Rough figures, taken from calculations and perturbed at random

Crystal & Symmetry & Case & Method & Remark & Result \\
\hline
diamond-cubic Ge & Fd-3m & S on Ge's site next to Si on Ge's site & approximate HSE06 hybrid DFT & - & transition level ε(+/0) measured from the VBM -0.1 eV \\
zircon-type hafnium silicate & - & Si-N pair (Si(Hf)–N(O)) & approximate HSE06 hybrid DFT & N_O–Si_Hf(+5) may not be converged; N_O(+5) may not be converged; the host may rearrange around N_O(+5) & binding energy of the complex (positive = bound) for N(O) (q = +5) + Si(Hf) (q = 0) → (N(O)-Si(Hf)) (q = +5) 3.32 eV \\
orthorhombic hafnium oxide & No. 29 & Crᵢ diffusion, polar orthorhombic, q=+3, unpaired electrons: 3 & approximate HSE06 hybrid DFT & - & E_mig along [0 0 1] 3.57 eV \\
tetragonal ordered In₀.₅Ga₀.₅As & No. 115 & interstitial vanadium diffusion, ordered zinc-blende, q=+2, unpaired electrons: 3 & approximate r2SCAN meta-GGA & - & 2D migration barrier in the (0 0 1) plane 1.25 eV \\
zinc-blende gallium phosphide & - & vacancy-O pair (V(P)–O(P)) & approximate HSE06 hybrid DFT & O_P–v_P(-1) can rearrange into a lower defect; the host may rearrange around O_P–v_P(-1); O_P–v_P can rearrange into a lower defect; v_P can rearrange into a lower defect & binding energy of the complex (positive = bound) for O(P) (q = 0) + V(P) (q = -1) → (O(P)-V(P)) (q = -1) 1.27 eV \\
α-quartz silica & - & Na-Sn pair (Naᵢ–Sn(Si)) & approximate HSE06 hybrid DFT & - & transition level ε(+/0) measured from the VBM 5.11 eV \\
m-zirconia & - & N-La pair (N(O)–La(Zr)) & approximate HSE06 hybrid DFT & the host may rearrange around La_Zr–N_O(+6); La_Zr–N_O(+6) may not be converged; the host may rearrange around La_Zr(+2) & binding energy of the complex (positive = bound) for Fermi level at the host's own trapped hole's level 0.84 eV \\
cubic boron arsenide & No. 216 & diffusion of the Be(B)-V(B) complex, zinc-blende, q=-4 & approximate r2SCAN meta-GGA & The guest and the vacancy have formal charges of one sign, so they may repel, and be kept together only by the definition; In r2SCAN a form with the empty site further from the guest, or the host further rearranged, lies up to 0.3 eV below the lowest compact form; The r2SCAN search in 216 sites also met a path whose top is at only about 3.1 eV & 3D migration barrier 3.44 eV \\
wurtzite AlN & P63mc & Ge on Al's site next to interstitial H & approximate HSE06 hybrid DFT & - & binding energy of the complex (positive = bound) for Ge(Al) (q = -1) + Hᵢ (q = -1) → (Ge(Al)-Hᵢ) (q = -2) -0.28 eV \\
β-silicon nitride & - & Mg-Mg pair (Mg(Si)–Mg(Si)) & approximate HSE06 hybrid DFT & - & binding energy of the complex (positive = bound) for Mg(Si) (q = -1) + Mg(Si) (q = -1) → (Mg(Si)-Mg(Si)) (q = -2) 0.21 eV \\
c-silicon & - & Se-Se pair (Se(Si)–Se(Si)) & approximate HSE06 hybrid DFT & - & binding energy of the complex (positive = bound) for neutral defects 1.22 eV \\
InGaZnO4 & P2/m & Br migration by the interstitial mechanism, ordered crystalline, charge -1 & approximate r2SCAN meta-GGA & r2SCAN's barrier changed by -0.40 eV from the smaller supercell to the larger, so it may not be converged in the cell's size; In r2SCAN another form that isn't compact lies up to 0.2 eV below the one that the barrier counts from & E_mig along [0 1 0] 1.03 eV \\
monoclinic ordered Hf₀.₅Zr₀.₅O₂ & No. 7 & Ti-Ga pair (Ti(Hf)–Ga(Hf)), compositionally ordered alloy & approximate HSE06 hybrid DFT & the host may rearrange around Ga_Hf–Ti_Hf(+1); the host may rearrange around Ga_Hf(+1) & binding energy of the complex (positive = bound) for Ga(Hf) (q = +1) + Ti(Hf) (q = 0) → (Ga(Hf)-Ti(Hf)) (q = +1) 0.14 eV \\
zinc-blende GaAs & F-43m & Sn on Ga's site next to Te on As's site & approximate HSE06 hybrid DFT & - & binding energy of the complex (positive = bound) for Sn(Ga) (q = +1) + Te(As) (q = +1) → (Sn(Ga)-Te(As)) (q = +2) -0.51 eV \\
bixbyite indium oxide & No. 206 & Ti-N pair (Ti(In)–N(O)) & approximate HSE06 hybrid DFT & - & binding energy of the complex (positive = bound) for N(O) (q = +2) + Ti(In) (q = +1) → (N(O)-Ti(In)) (q = +3) -0.27 eV \\
sinoite (disilicon dinitride oxide) & - & vacancy-C pair (V(N)–C(N)) & approximate HSE06 hybrid DFT & C_N–v_N(0) can rearrange into a lower defect; C_N–v_N can rearrange into a lower defect & transition level ε(0/-) measured from the VBM 3.98 eV \\
rhombohedral perovskite lanthanum aluminate & - & Sr-F pair (Sr(La)–F(O)) & approximate HSE06 hybrid DFT & - & binding energy of the complex (positive = bound) for F(O) (q = +1) + Sr(La) (q = -1) → (F(O)-Sr(La)) (q = 0) 0.52 eV \\
hexagonal silicon carbide & No. 186 & diffusion of the N(Si)-V(Si) complex, 4H, q=+1 & approximate HSE06 hybrid DFT & In r2SCAN a form with the empty site further from the guest, or the host further rearranged, lies up to 0.9 eV below the lowest compact form; In r2SCAN the search met a form with two or more host atoms on other elements' sites, 7.3 eV under the path's top; The program warned of excitonic_instability at the lowest form or on the highest hop, so an electronic state may not be the lowest; At the highest saddle the closed shell isn't the lowest electronic state & 2D migration barrier in the (0 0 1) plane 7.71 eV \\
2H-tungsten disulfide & - & vacancy-Ta pair (V(W)–Ta(W)) & approximate HSE06 hybrid DFT & - & binding energy of the complex (positive = bound) for Ta(W) (q = -1) + V(W) (q = -1) → (Ta(W)-V(W)) (q = -2) 0.16 eV \\
cubic zinc sulfide & No. 216 & diffusion of the O(S)-V(S) complex, zinc-blende, q=+2 & approximate r2SCAN meta-GGA & - & 3D migration barrier 2.19 eV \\
zinc-blende ZnSe & F-43m & vacancy of Se next to interstitial H & approximate HSE06 hybrid DFT & - & binding energy of the complex (positive = bound) for V(Se) (q = 0) + Hᵢ (q = -1) → (V(Se)-Hᵢ) (q = -1) 1.55 eV \\
ZrSiO4 & I41/amd & N on O's site next to a vacancy of O & approximate HSE06 hybrid DFT & N_O–v_O(+1) has rearranged away from the named sites & transition level ε(+/-) measured from the VBM 3.77 eV \\
quartz-type germanium dioxide & - & H-N pair (Hᵢ–N(O)) & approximate HSE06 hybrid DFT & the host may rearrange around N_O(+2) & binding energy of the complex (positive = bound) for Fermi level at the host's own trapped hole's level -1.35 eV \\
rock-salt magnesium oxide & - & N-N pair (N(O)–N(O)) & approximate HSE06 hybrid DFT & - & binding energy of the complex (positive = bound) for neutral defects 0.2 eV \\
cubic indium phosphide & No. 216 & Clᵢ diffusion, zinc-blende, q=-1 & approximate HSE06 hybrid DFT & - & 3D migration barrier 0.4 eV \\
cubic calcium fluoride & No. 225 & Y-O pair (Y(Ca)–O(F)) & approximate HSE06 hybrid DFT & - & binding energy of the complex (positive = bound) for EF = Ev + Eg/2 1.23 eV \\
TaC & Fm-3m & Pt migration by the vacancy mechanism, rock-salt, on Ta's site, paired with a vacancy of Ta & approximate r2SCAN meta-GGA & The search reached its limit of time before it had tried every likely hop, so a lower path is likelier than usual; The lowest form has the vacancy as far from the guest as the definition allows, so they may repel, and be kept together only by the definition & 3D migration barrier 3.94 eV \\
C & Fd-3m & vacancy of C next to interstitial H & approximate HSE06 hybrid DFT & - & binding energy of the complex (positive = bound) for neutral defects 6.46 eV \\
B3 aluminum arsenide & - & C-Be pair (C(As)–Be(Al)) & approximate HSE06 hybrid DFT & Be_Al–C_As(0) may not be converged & transition level ε(0/-) measured from the VBM 0.21 eV \\
tetragonal titanium dioxide & No. 141 & diffusion of the Ge(Ti)-V(Ti) complex, anatase, q=-4 & approximate r2SCAN meta-GGA & The r2SCAN search in 96 sites also met a path whose top is at only about 2.0 eV & 2D migration barrier in the (1 0 1̄) plane 1.99 eV \\
gallium antimonide-I & - & vacancy-Si pair (V(Sb)–Si(Sb)) & approximate HSE06 hybrid DFT & Si_Sb–v_Sb can rearrange into a lower defect; v_Sb can rearrange into a lower defect & binding energy of the complex (positive = bound) for EF = Ev + Eg/2 0.21 eV \\
zinc-blende boron nitride & - & vacancy-C pair (V(B)–C(N)) & approximate HSE06 hybrid DFT & C_N–v_B can rearrange into a lower defect & binding energy of the complex (positive = bound) for C(N) (q = -1) + V(B) (q = -1) → (C(N)-V(B)) (q = -2) 0.5 eV \\